Task: estimate the ML-HSE06+D3 result for Hf2Ga2CuO8 [P1].
Answer: formation energy -2.54 eV per atom

Task: estimate the ML-vdW-DF-cx result for ZnCuP [P3m1, trigonal].
Answer: formation energy -0.08 eV per atom